Estimates for ideal, clean interfaces

[ML-r²SCAN+rVV10] YSb(100) deposited on NiSi(111): work of interfacial separation = 1.99 J/m^2
[ML-r²SCAN+rVV10] FePt(001) deposited on LaSn₃(100): work of interfacial separation = 3.02 J/m^2
[ML-r²SCAN+rVV10] Pd(111) deposited on Sr(101̄0): work of interfacial separation = 3.06 J/m^2
[ML-r²SCAN+rVV10] Cmcm CaAg(010) on P63/mcm Sc5Ge3(0001): work of interfacial separation = 1.47 J/m^2
[ML-r²SCAN+rVV10] P63mc InN(10-10) on Fdd2 Ag2O3(110): work of interfacial separation = 2.54 J/m^2
[ML-r²SCAN+rVV10] V(110) bonded to Al₂SiO₅(001) (andalusite structure) (remark: this method failed a lab check: a work of adhesion's change between two substrates): work of separation (WoS) = 1.83 J/m^2
[ML-r²SCAN+rVV10] MgAg(110) deposited on Ti₅Si₄(101): work of interfacial separation = 2.25 J/m^2
[ML-r²SCAN+rVV10] TiB₂(101̄2) deposited on PbS(100) (remark: this method failed a lab check: work of separation): work of interfacial separation = 2.52 J/m^2
[ML-r²SCAN+rVV10] Zr(0001) bonded to TaN-terminated TaN(0001) (ε-TaN structure) (remark: this method has passed no lab check, and failed one on pairs that react): work of separation (WoS) = 5.18 J/m^2
[ML-r²SCAN+rVV10] P63/mcm Nb5N6(0001) on P42/nmc HfO2(100) (remark: this method failed a lab check: work of separation): work of interfacial separation = 2.1 J/m^2
[ML-r²SCAN+rVV10] InBO₃(101̄1) deposited on KYS₂(101̄4): work of interfacial separation = 0.92 J/m^2
[ML-r²SCAN+rVV10] Nb₅Te₄(100) deposited on NiSi₂(111): work of interfacial separation = 0.55 J/m^2
[ML-r²SCAN+rVV10] Fdd2 Sr3As4(010) on P63mc MgTe(10-10): work of interfacial separation = 0.77 J/m^2
[ML-r²SCAN+rVV10] Ru₇B₃(101̄0) deposited on Ni₃Sn₄(201̄): work of interfacial separation = 3.34 J/m^2
[ML-r²SCAN+rVV10] P42/n Zr3Si(100) on I4/mmm Sr3Ti2O7(001) (remark: this method failed a lab check: work of separation): work of interfacial separation = 2.09 J/m^2
[ML-r²SCAN+rVV10] Mg(0001) bonded to TiN(110) (rock salt structure) (remark: this method has passed no lab check, and failed one on pairs that react): work of separation (WoS) = 2.15 J/m^2